Neural-network predictions for real and hypothetical materials:

compound; space group; case; functional; remark; result
Y4MgNiO8; I4/mmm; -; ML-r2SCAN+U; -; effective mass of a hole (m*h) 1.55 m_0
Fm-3m CaO (100) on a Pmc21 AlGaN2 (100) [wurtzite (11-20)] substrate, coincidence cell 2; -; -; ML-r2SCAN+rVV10 with HSE06 band edges; -; band offset VBM(CaO) − VBM(AlGaN2) -1.21 eV
W on AlGaN2 (10-10); -; -; ML-r2SCAN with HSE06 band edges; this method failed a lab check; n-type Schottky barrier 1.73 eV
monolayer MoS2 on NbC(100); -; -; ML-r2SCAN+rVV10 with HSE06 band edges; this method failed a lab check; n-type Schottky barrier 0.19 eV
rhombohedral TlDySe2(01-12) slab; R-3m; -; ML-r2SCAN+rVV10; -; γ_surf 0.55 J/m2
monoclinic NH4CH2NS2(10-2) slab; Cc; -; ML-r2SCAN; -; H2O adsorption energy using the regularized-restored SCAN (r²SCAN) functional -0.62 eV
orthorhombic Sr24HfGe7O40; Imm2; -; ML-PBEsol; -; G 48.9 GPa
monoclinic Ni2BaTe3; Cc; -; ML-r2SCAN+rVV10; without LO-TO splitting; top zone-centre optical mode 232 cm-1
a-Si28.6B3.5Sr2.8O65.2; -; -; ML-r2SCAN+rVV10; a learned potential made the glass; energy of formation ΔEf -2.96 eV atom⁻¹
tetragonal K2MgGeTe4; I-42m; -; ML-HSE06+D3; -; predicted VBM–CBM gap 1.35 eV
cubic Y2CdTe4; Fd-3m; -; ML-r2SCAN; -; lattice contribution to the thermal conductivity at room temperature (directional average, single isotope per element, r2SCAN + BTE) 2.63 W/mK
film of Tl (0001) on Mg-terminated cubic perovskite-type KMgF3 (001); -; -; ML-r2SCAN+rVV10; this method failed a lab check; ideal work of separation (W_sep) 0.34 J/m2
tetragonal ordered Sn0.5Ge0.5S2; P-42c; -; ML-r2SCAN and r2SCAN+rVV10; -; static dielectric constant κ 8.5
triclinic Tb2SeSF2; P-1; -; ML-r2SCAN+rVV10; 4f levels left out; predicted VBM–CBM gap 2.30 eV
tetragonal ZrAsO(110) slab; P4/nmm; -; ML-r2SCAN+rVV10; -; work function φ 3.68 eV
hexagonal Rh5Au(11-20) slab; P6/mmm; -; ML-r2SCAN; -; γ_surf 1.97 J/m2
rhombohedral Mg3Sc5InMoN10(10-14) slab; R3; from the bulk band edges; ML-r2SCAN; -; VBM depth below vacuum 4.15 eV
Ho12Cd3In4AgBiS29; P-1; N on S's site, in the growth that favours it most; ML-r2SCAN+rVV10 with HSE06 band edges; further charges may be stable; formation energy (EF = Eg/2) 2.70 eV
trigonal Nb3V2W4; P-3m1; -; ML-PBEsol; -; bulk resistivity at room temperature 11.3 μΩ·cm
Au3La on amorphous ZrO2; -; -; ML-r2SCAN; a learned potential made the glass; unrelaxed interfacial separation energy per unit area 2.17 J/m2
monoclinic Ga8H8BeN4S2; C2/c; -; ML-r2SCAN+rVV10; -; effective mass of a hole (m*h) 2.24 m_0
rhombohedral Ba4HfBe3As4P2; R3; -; ML-HSE06; -; ε_inf 9.2
PoO2; Fm-3m; Au on Po's site; ML-r2SCAN with HSE06 band edges; further charges may be stable; (1+/0) donor level above the valence band 0.86 eV
NbGe5; Pmma; Ge migration by the vacancy mechanism, path: the easiest; ML-r2SCAN on a learned potential's paths; -; migration barrier 0.26 eV